Wherever a method is named below, the value is a machine-learned estimate of what it would give, not a calculation or measurement. Some random noise has been added.

If you need the interface segregation energy (referenced to the dopant inside the semiconductor, negative if the best interface site attracts it) for Mo at an interstitial site at the interface of SiGe(110) with an overlayer of ZrGe (remark: an idealized interface), estimated r²SCAN gives -1.7 eV.
For Zn on the Si sublattice in the interfacial region of Cr₃Si/Si(110) (remark: an idealized interface), the segregation energy (best interface site versus semiconductor bulk, negative values favour pile-up) at the estimated r²SCAN level of theory is -1.70 eV.
Using estimated r²SCAN, we find that the best-site segregation energy for one As atom in place of a host Si atom placed at the YGe-on-Si(001) interface (remark: an idealized interface) is -1.47 eV.
Question: For one S atom in place of a host Ge atom placed at the Cd-on-Ge(001) interface (remark: an idealized interface), what is the energy of segregation (dopant at the optimal interface site minus dopant in the semiconductor) in estimated r²SCAN? Answer: -2.2 eV.
For Lu₃Si₅ (AlB2 type with ordered vacancies) on Ge(001) with Mg substituting for Ge at the interface (remark: an idealized interface), estimated r²SCAN gives the segregation energy (minimum dopant energy over interface sites minus its energy within the semiconductor) as -2.04 eV.
In the estimated r²SCAN description of one Al atom in an interstitial position sitting between the Zr film and the Ge(111) surface (remark: an idealized interface), the energy of segregation (dopant at the optimal interface site minus dopant in the semiconductor) is -3.04 eV.
Our estimated r²SCAN estimate of the interfacial segregation energy for the B-on-Si substitution sitting between the ReSi (relaxed from COD 4124670) film and the Si(111) surface (remark: an idealized interface) is 0.0 eV.
